Machine-learning estimates, not calculations

ML-predicted r2SCAN+rVV10 predicts that the Mo2GaC(0001)/K3Sb(10-10) interface (remark: this method failed a lab check: work of separation) has a work of separation W_sep of 1.24 J m-2.

ML-predicted r2SCAN+rVV10 gives P6/mmm SrPd5(10-10) on P63/mmc Ti2AlC(0001) a work of separation W_sep of 4.95 J m-2.

ML-predicted r2SCAN+rVV10 gives the Pb(100)/InVO4(011) interface (remark: this method failed a lab check: work of separation) a work of separation W_sep of 0.64 J m-2.

ML-predicted r2SCAN+rVV10 gives the Li(111)/LiPb(11-20) interface a work of separation W_sep of 1.12 J m-2.

ML-predicted r2SCAN+rVV10 gives the Ti3SiC2(0001)/ThNi2(0001) interface a work of separation W_sep of 5.17 J m-2.

ML-predicted r2SCAN+rVV10 gives P63/mmc MnBi(10-10) on P63/mmc Zr(10-11) a work of separation W_sep of 2.44 J m-2.

ML-predicted r2SCAN+rVV10 gives the CoGa(110)/NiO(100) interface (remark: this method failed a lab check: work of separation) a work of separation W_sep of 1.1 J m-2.

ML-predicted r2SCAN+rVV10 gives the tetragonal ZrO2(001)/CaMoO4(001) interface a work of separation W_sep of 2.47 J m-2.